Within ML-r2SCAN, monoclinic AlLi₆NbO₈Sr in No. 14 is found to have a Poisson's coefficient ν of 0.251. Within ML-DD-RSH-CAM, the V(Te) defect in monoclinic SeSiTe in No. 14 (remark: further charges may be stable) is found to have a (0/-) charge transition level below the CBM of 0.78 eV. BaIrIn4 in Cmcm was studied in ML-r2SCAN, where its lowest plasmon frequency equals 11.2 eV. orthorhombic GaMn₄SiZn₂ in No. 38 was studied in ML-r2SCAN, where its imaginary dielectric function ε2 (interband only) at 2 eV equals 19.2. tetragonal C₁₄Ca₈Fe₇N₂Sc in No. 115 was studied in ML-r2SCAN, where its imaginary dielectric function ε2 (interband only) at 1.25 eV equals 12.1. Cr4Ge9As2S18 in R3m was studied in ML-r2SCAN+rVV10, where its imaginary dielectric function ε2 (interband only) at 2 eV equals 5.54. Within ML-r2SCAN+rVV10, Cs14Pu3Ga4Ag6Se22 in R32 is found to have a density-of-states mass of conduction electrons of 12.7 m₀. Within ML-r2SCAN, tetragonal Ba₂Mn₇Zn in No. 115 is found to have an imaginary dielectric function ε2 (interband only) at 0.75 eV of 34.2.